Machine-learning estimates (not simulated directly):

Q: What does ML-r2SCAN meta-GGA give for a neutral C vacancy in Nb3AlC2 in P63/mmc (C-rich)?
A: The energy of formation is 1.33 eV.

Q: What does ML-r²SCAN with HSE06 band edges give for Te at the S position (Te_S) in SrPd₂S₄ in No. 11 (at the chemical potential limit most favorable to the defect) (remark: further charges may be stable)?
A: The E_form (E_F at midgap) is 0.35 eV.

Task: estimate the ML-r²SCAN with HSE06's shift result for amorphous Ge70Si16Sc14 oxide (remark: a learned potential made the glass; this method failed a lab check).
Answer: estimated Tauc optical gap 5.00 eV

Q: What does ML-r²SCAN+rVV10 with HSE06 band edges give for O at the Br position (O_Br) in HfZrN₂IBr in No. 3 (remark: further charges may be stable)?
A: The transition level ε(0/+1) measured from the VBM is 0.05 eV.

Q: What does ML-r2SCAN meta-GGA give for ZrO₂ with a crystalline CuIr overlayer, with 4.5 interfacial O atoms per nm² (remark: a learned potential made the glass)?
A: The unrelaxed work of separation is 2.07 J m-2.

Task: estimate the ML-r²SCAN+rVV10 with HSE06 band edges result for MoS₂(0001) (R3m) covered by Au₂O₃(100) (Fdd2).
Answer: valence band step from MoS₂ to Au₂O₃ -1.04 eV

Task: estimate the ML-r2SCAN meta-GGA result for SrLaGa₅SiO₁₂ in No. 82.
Answer: conduction-band effective mass 0.41 m_0

Q: What does ML-r²SCAN+rVV10 give for amorphous Sb46Zn40Ge8Zr6 oxide (remark: a learned potential made the glass)?
A: The gravimetric density is 5.81 g/cm³.

Q: What does ML-r²SCAN+rVV10 give for Tl(0001) in contact with TiC(110) (remark: this method failed a lab check)?
A: The interface separation energy is 1.89 J m-2.

Task: estimate the ML-r²SCAN+rVV10 result for the (010) MgBaSe₂ surface in No. 31 (from the bulk band edges).
Answer: E_vac − E_VBM 5.04 eV

Q: What does ML-r²SCAN+rVV10 with HSE06 band edges give for HfO₂(001) (P4₂/nmc) covered by La₂O₂Te(102) (I4/mmm)?
A: The valence band step from HfO₂ to La₂O₂Te is 4.29 eV.

Q: What does an ML model of a dielectric-dependent hybrid + SOC give for the PbZrO₃/NaSbO₃ interface, coherently strained to (001)-oriented BiScO₃ (remark: this method failed a lab check)?
A: The conduction band step from PbZrO₃ to NaSbO₃ is -2.04 eV.